This document contains no calculations or measurements, only machine-learned estimates of what each named method would give. Some random noise has been added.

For the interface segregation energy of the Te_Ge substitutional defect placed at the PdCu-on-Ge(001) interface (remark: an idealized interface), ML-predicted r2SCAN yields -2.4 eV.
Note on an interface holding a sheet density of 4.9e14 Zr atoms per cm² between Cu(111) and tugarinovite-type MoO2(-101) (remark: not checked against measurements): relaxed work of adhesion with ML-predicted r2SCAN is about 1.0 J/m2.
Applied to a layer of Cu(111) on a substrate of TiSi-ended Ti5Si3(0001) (Mn5Si3 structure) with Cl at 1/3 monolayer coverage sandwiched between them (remark: not checked against measurements), ML-predicted r2SCAN gives the impurity-modified work of separation as 0.2 J/m2.
Note on the nearest-neighbour pair of vanadium at a site normally held by Ga and a single Ni atom replacing Ga in wurtzite GaN: pair binding energy (neutral charge states, negative if unbound) with ML-predicted HSE06 is 1.4 eV.
The ML-predicted HSE06 data give the pair binding energy (neutral charge states, negative if unbound) for interstitial Ag and O at an interstitial site on neighbouring sites in SiGe as 0.2 eV.
The predicted segregation energy (best interface site versus semiconductor bulk, negative values favour pile-up) for interstitial N where CoSi2 meets Ge(110) (remark: an idealized interface), using ML-predicted r2SCAN, is -1.98 eV.
Here the work of separation (relaxed, with the impurity staying on whichever surface gives the lower energy) for a film of TiN(001) on N-ended Ta2N(-12-11) (ε-Fe2N structure) with B at 1/4 monolayer coverage at the interface (remark: not checked against measurements) is given by ML-predicted r2SCAN as about 1.02 J/m2.
Checked the ML-predicted HSE06 pair stabilization energy (energy saved by combining two neutral defects into a neutral complex) for the 1NN complex of a single Sr atom replacing Si with Pt at a site normally held by Ge in SiGe (F-43m) and got 1.83 eV.
